Crystal, Symmetry, Case, Functional, Remark, Result
SbCrO4 (114) surface, I-42m, from the bulk band edges, ML-HSE06, -, ionization potential 7.76 eV
Au2Ba4O7, P21/c, "neutral O vacancy (VO), O-rich conditions", ML-r2SCAN+U, -, formation energy 2.21 eV
Cr(110)/Hf-terminated orthorhombic perovskite-type SrHfO3(010), -, -, ML-r2SCAN+rVV10, this method failed a lab check, work of separation 1.75 J/m²
Hf4ScN6, C2/m, "interchange of one Hf atom and one Sc atom, charge: 0", ML-r²SCAN, -, energy to exchange two nearby atoms -0.31 eV
BiFeO3 (10-11) surface, R-3, from the bulk band edges, ML-HSE06, -, ionization potential 5.86 eV
NbGaSr2O6, I4/m, W dopant on a Nb site (WNb), ML-r2SCAN with HSE06 band edges, further charges may be stable, transition level above valence band (+1/0) 3.92 eV
Ba2TiGe2O8 (barium titanium germanate), C2/m, -, ML-HSE06, -, estimated band gap 5.03 eV
TaTiInO6, P-31c, -, ML-HSE06, -, electronic permittivity 4.70
NiCd2Mg2Ca2O7, R-3m, -, "ML-HSE06, on the structure from r2SCAN", -, electronic permittivity 3.90
"junction between Zn0.3125Cd0.6875S0.25Se0.5625Te0.1875 and GaP0.125Sb0.875, pseudomorphic on GaP0.125Sb0.875(110)", -, -, ML-HSE06 + spin-orbit coupling, this method failed a lab check, hole barrier from the first layer into the second -1.27 eV
K3ErP2O8 (0001) surface, P-3m1, from the bulk band edges, ML-r²SCAN, 4f levels left out, ionization potential 5.62 eV
tetragonal Ta2B(001) on a trigonal Te(10-10) substrate, -, -, ML-r2SCAN+rVV10, this method failed a lab check, work of separation 3.19 J/m²
amorphous Bi0.41Ta0.39Al0.11Nb0.09O1.98, -, -, ML-r2SCAN with HSE06's shift, a learned potential made the glass; this method failed a lab check, estimated Tauc gap 4.04 eV
ordered Na0.5Li0.5Mg2Ga5Te10, I-4, -, ML-HSE06, -, estimated band gap 2.10 eV
CaTiO3 (calcium titanate), Amm2, -, ML-r²SCAN, -, electronic permittivity 5.18
ScB2/CdZnTe2(001) Schottky junction, -, -, ML-r²SCAN, -, interface energy 0.93 J/m²